Estimates, from a fitted model

For each compound: ML-estimated thermal conductivity [W/(cm K)]; ML-estimated heat of formation [eV/atom]
Rh$_{2}$MoS$_{6}$ (P4$_{2}$/mnm) is 0.084, -0.60
CuCo$_{0.14}$Sn$_{1.86}$S$_{4}$ is 0.0132, -0.50
Cd0.6Mn0.4Te is 0.0147, -0.50
Cd$_{0.8}$Sr$_{0.2}$I$_{2}$ (Fm$\bar{3}$m) is 0.00418, -0.91
Ni$_{12}$Ho$_{2}$Sb$_{7}$ is 0.108, -0.47
Ba2.25Ca0.75Ge2As4 is 0.0108, -0.87
PbBiBaS$_{3}$F is 0.0071, -1.45
AgSe is 0.0235, -0.10